Values estimated by a neural network for materials that may not exist.

Within ML-r2SCAN with HSE06 band edges, ZrVSi on a Ge(111) substrate (remark: this method failed a lab check) is found to have an electron barrier of 0.48 eV.

Within ML-r2SCAN with HSE06 band edges, VCoSi on a Si(111) substrate (remark: this method failed a lab check) is found to have an electron barrier of 0.52 eV.

Within ML-r2SCAN with HSE06 band edges, Ti3Pt5 on a Ga2AsP(110) substrate (remark: this method failed a lab check) is found to have an electron barrier of 0.99 eV.

Within ML-r2SCAN with HSE06 band edges, TaRh3 on an AlN(10-10) substrate (remark: this method failed a lab check) is found to have an electron barrier of 2.93 eV.

Within ML-r2SCAN with HSE06 band edges, NbO on a SiGe(110) substrate (remark: this method failed a lab check) is found to have an electron barrier of 0.73 eV.

Sc5Pb3 on a CdS(0001) substrate was studied in ML-r2SCAN with HSE06 band edges (remark: this method failed a lab check), where its electron barrier equals -0.41 eV.

LaRu2 on a 4H-SiC(000-1) substrate was studied in ML-r2SCAN with HSE06 band edges (remark: this method failed a lab check), where its electron barrier equals 1.44 eV.

TiZn2 on a β-Ga2O3(100) substrate was studied in ML-r2SCAN with HSE06 band edges (remark: this method failed a lab check), where its electron barrier equals 0.13 eV.